Predictions of a model fitted to DFT for known or invented materials (not calculations):

Crystal & Functional & Result \\
\hline
face-centered cubic Al(100)/C49 ZrSi$_{2}$(010) interface, lattice match 3 & ML-r²SCAN+rVV10 & Φ(Al) − Φ(ZrSi$_{2}$) -0.07 eV \\
trigonal SiTe$_{2}$(10$\bar{1}$0)/tetragonal TaO$_{2}$(100) interface & ML-r²SCAN+rVV10 & Φ(SiTe$_{2}$) − Φ(TaO$_{2}$) 0.27 eV \\
body-centered cubic Li(110)/cubic YSe(100) interface & ML-r²SCAN+rVV10 & Φ(Li) − Φ(YSe) 0.55 eV \\
P21/m MoTe2(001) on Fm-3m Ni(111), fit 3 & ML-r²SCAN+rVV10 & Φ(MoTe$_{2}$) − Φ(Ni) -0.27 eV \\